Machine-learned estimates follow: all values approximate what the named method would give, and none is a calculation or measurement. Some random noise has been added.

What does surrogate hybrid DFT (HSE06) give for the binding energy (positive if they attract) (between neutral defects) of a Ru–Hf defect pair (Ru_Si–Hf_i) in zinc-blende SiGe (ordered alloy)? about 1.9 eV.
What does surrogate DFT (r2SCAN) give for the interfacial segregation energy of the Ge_Si substitutional defect at an interface site in the TiPt₃/Si (001) stack (remark: an idealized interface)? 0.5 eV.
With surrogate hybrid DFT (HSE06), the neutral-interstitial binding energy for the complex formed when one Cl atom in an interstitial position joins a vacancy whose nearest neighbours include two As in diamond cubic elemental silicon is 3.5 eV.
System: a vacancy decorated with four N on adjacent substitutional sites in diamond cubic elemental silicon; functional: surrogate hybrid DFT (HSE06); total binding energy (fully separated minus clustered, neutral charge states throughout): about 10.3 eV.
For reference, the surrogate hybrid DFT (HSE06) complex binding energy for neutral pair from neutral constituents (positive = bound) for N on S's site next to interstitial Sc in zinc-blende ZnS (F-43m) is 4.2 eV.
The surrogate DFT (r2SCAN) data give the segregation energy (dopant energy at the best interface site minus that inside the semiconductor) for the Al_Si substitutional defect at the plane of contact between Nb₃Ge and Si (111) (remark: an idealized interface) as -1.7 eV.
Surrogate hybrid DFT (HSE06) | the Mo-Ta pair (Mo$_\text{i}$–Ta$_\text{i}$) in rhombohedral LaAlO$_{3}$ | binding energy (positive if they attract) (between neutral defects) | about 2.4 eV
The value we adopt for the surrogate hybrid DFT (HSE06) binding energy (positive if they attract) (between neutral defects) of the Te_O-Si_Hf complex in m-HfO₂ is 2.7 eV.
The dopant segregation energy that surrogate DFT (r2SCAN) assigns to As at a site normally held by Si located at the Si (111)/Mo₃Ga (relaxed from COD 4003990) boundary (remark: an idealized interface) is -0.5 eV.
Evaluating the relaxed work of separation (impurity left on the energetically preferred surface) for the interface between RuAl (110) and In₂O₃ (110) (bixbyite type) containing Ti at an areal density of 2.8 nm^-2 (remark: not checked against measurements) with surrogate DFT (r2SCAN) gives about 2.3 J m-2.
With exchange and correlation described by surrogate hybrid DFT (HSE06), the E<sub>b</sub> (> 0 is attractive) for neutral defects for Li on Ge's site next to interstitial Ni in diamond-cubic Ge (Fd-3m) is 2.9 eV.
The surrogate DFT (r2SCAN) number for the minimum segregation energy (interface minus semiconductor interior, at the most favourable site) of N on the Ge sublattice at an interface site in the Ti/Ge (001) stack (remark: an idealized interface) is about -4.2 eV.
[surrogate DFT (r2SCAN)] The relaxed interfacial work of separation for the interface between NiAl (110) and FeSi-structured CoSi (001) containing 7.8e14 atoms/cm² of Cl (remark: not checked against measurements) is about 0.31 J m-2.
This section concerns the vacancy-dopant cluster As2C2V in diamond-cubic Ge (Fd-3m), whose total complex binding energy (summed formation energies of the neutral constituents minus that of the neutral cluster) in surrogate hybrid DFT (HSE06) is 3.7 eV.
The surrogate hybrid DFT (HSE06) prediction for the binding energy (positive if they attract) (between neutral defects) of Br on O's site next to S on O's site in rutile GeO2 (P42/mnm) is -0.1 eV.
Entry for a substitutional Te atom where Sb (arsenic type) meets Si (110) (remark: an idealized interface): surrogate DFT (r2SCAN) segregation energy (dopant energy at the best interface site minus that inside the semiconductor) = -1.4 eV.
